formula & space group & case & method & remark & ionization potential (IP) [eV] \\
\hline
Cl₃O₁₀TeTiY₅ (100) surface & P2/c & from the bulk band edges & ML-HSE06 & - & 7.1 \\
C₁₆H₁₇ClO₆ (401̄) surface & C2 & from the bulk band edges & ML-r²SCAN+U & - & 5.9 \\
CuMgNa₅O₁₃SbTe₂ (100) surface & P2₁/c & from the bulk band edges & ML-HSE06 & - & 7.1 \\
Al₄CdCuO₈ (101̄1) surface & R3m & from the bulk band edges & ML-r²SCAN+U & - & 5.1 \\
AlK₂NaP₂ (010) surface & Ibam & from the bulk band edges & ML-HSE06 & - & 2.2 \\
spinel GeMg₂O₄ (100) surface & - & from the bulk band edges & ML-r²SCAN+U & - & 9.3 \\
Cs₂F₆KMo (111) surface & Fm3̄m & from the bulk band edges & ML-HSE06 & - & 3.4 \\
BaCo2Ta2S8 & I41/acd & (102) surface, from the bulk band edges & ML-HSE06 & - & 6.3 \\
FeH₂O₁₄S₄ (001) surface & P2₁/c & from the bulk band edges & ML-HSE06 & - & 8.4 \\
B₂CdO₆Zn₂ (1̄11) surface & P1 & from the bulk band edges & ML-r2SCAN & - & 6.9 \\
Nd₆O₁₂U (022̄1) surface & R3̄ & from the bulk band edges & ML-r2SCAN & 4f levels left out & 5.6 \\
RbH₂PtO₄·H₂O (101̄) surface & P2₁/m & from the bulk band edges & ML-r²SCAN+rVV10 & - & 4.8 \\